Learned estimates of DFT results for known or invented materials (not first-principles results).

Hf2Pd8P (Immm, #71) by ML-r2SCAN meta-GGA => plasma frequency 3.3 eV
Hf3MgSc4Zn2Ag3 (Amm2, #38) by ML-r2SCAN meta-GGA => plasma frequency 2.4 eV
Y3Ag7Ga2 (Cc, #9) by ML-r2SCAN meta-GGA => plasma frequency 3.2 eV
Pu3Ta12Cr4Mo2Os3 (Amm2, #38) by ML-r2SCAN meta-GGA => plasma frequency 2.4 eV
Sr2PdSn6 (Cmce, #64) by ML-r2SCAN meta-GGA => plasma frequency 3.7 eV
CuAg4Ga2 (Cmmm, #65) by ML-r2SCAN meta-GGA => plasma frequency 6.7 eV
Nb4Rh5Ir (P-1, #2) by ML-r2SCAN meta-GGA => plasma frequency 3.7 eV
SrAg5Ga2 (Immm) by ML-r2SCAN meta-GGA => plasma frequency 5.4 eV
Cu3IrSi (R-3m, #166) by ML-r2SCAN meta-GGA => plasma frequency 5.4 eV
Ti11Ni4Ga9 (Cmmm, #65) by ML-r2SCAN meta-GGA => plasma frequency 2.0 eV
Mn4Ga2Re2Si3Os3 (P-4m2) by ML-r2SCAN meta-GGA => plasma frequency 2.5 eV
Ca3Sn2GeSi (Imm2) by ML-r2SCAN meta-GGA => plasma frequency 3.1 eV
Ti4Cu2SnPd9 (Fmm2, #42) by ML-r2SCAN meta-GGA => plasma frequency 2.6 eV
LaScC2 (P-3m1, #164) by ML-r²SCAN+rVV10 => plasma frequency 3.4 eV
NaB16W6 (I4/m, #87) by ML-r2SCAN meta-GGA => plasma frequency 3.2 eV
Ba2Ir2Sn (Immm, #71) by ML-r2SCAN meta-GGA => plasma frequency 3.6 eV
Mg9Ni2Ir8Ru2 (P1, #1) by ML-r2SCAN meta-GGA => plasma frequency 3.4 eV
Ca4Ag3Al (Pmm2) by ML-r2SCAN meta-GGA => plasma frequency 3.8 eV
NdMgPt (P-62m) by ML-r2SCAN meta-GGA => plasma frequency 3.3 eV
VRu2Au2 (I4/mmm, #139) by ML-r2SCAN meta-GGA => plasma frequency 4.7 eV
V2W15In2 (P6/mmm, #191) by ML-r2SCAN meta-GGA => plasma frequency 3.5 eV
La3Mg2Pt3In (Amm2, #38) by ML-r2SCAN meta-GGA => plasma frequency 3.2 eV
RbZr7Co7Cu2Sb9 (Imm2, #44) by ML-r2SCAN meta-GGA => plasma frequency 1.5 eV
BaNiPd (P4/nmm, #129) by ML-r2SCAN meta-GGA => plasma frequency 2.0 eV